# Estimates from a network trained on simulations

ML-r2SCAN with HSE06 band edges run on Li3AgF6 (R3), Tb on Li's site, in the growth that favours it most (remark: further charges may be stable) finished: energy of defect formation with the Fermi level at the gap centre = 1.75 eV
ML-DFT-r2SCAN run on Cd3Rh electrode on a-ZrO2, with 2 interfacial O atoms per nm² (remark: a learned potential made the glass; this method failed a lab check) finished: WF_eff = 4.47 eV
ML-r2SCAN+rVV10 run on N30H48O (P1, no. 1) finished: electron effective mass m* = 2.63 m₀
an ML model of the study of adsorption in HSE06 (starting from r2SCAN's structures) run on MgNb3N4 (111) surface (Pm-3m, no. 221) finished: adsorption energy E_ads of CO calculated with the HSE06 hybrid functional = -1.86 eV
ML-DFT-HSE06 run on In7GeIrO8 (F-43m, no. 216), O-site Cl (remark: further charges may be stable) finished: (+1/0) CTL above the VBM = 1.39 eV
ML-HSE06 with spin–orbit coupling run on junction between HgxMg1−xS (x = 0.375) and AlAs1−xPx (x = 0.3125) (substrate: GaAs(001)) (remark: this method failed a lab check) finished: conduction band lineup (second layer measured from the first layer) = 0.60 eV
ML-r2SCAN+rVV10 run on amorphous B0.48C0.52 (2.890 g/cm3) (remark: a learned potential made the glass) finished: formation energy = 0.44 eV per atom
an ML model of a learned potential run on amorphous Si59Ta28Al13 oxynitride with 33% N finished: mass density = 4.27 g/cm^3
ML-r2SCAN with HSE06 band edges run on Sb2Si2O7 (Fdd2, no. 43), O-on-Sb antisite defect, in the growth that favours it most (remark: further charges may be stable) finished: energy of defect formation with the Fermi level at the gap centre = 4.05 eV
ML-DFT-r2SCAN run on amorphous silicon titanium oxynitride (Ti/(Si+Ti) = 0.34, N/(N+O) = 0.25) (remark: a learned potential made the glass) finished: low-frequency dielectric constant = 9.2
ML-DD-RSH-CAM with spin-orbit coupling run on Na6Ca2Ho8Ta2O25 (C2/m, no. 12) (remark: 4f levels left out) finished: estimated band gap Eg = 6.60 eV
ML-DFT-r2SCAN run on Hf4IrPd8 (Pmm2, no. 25) finished: intraband plasma frequency = 3.40 eV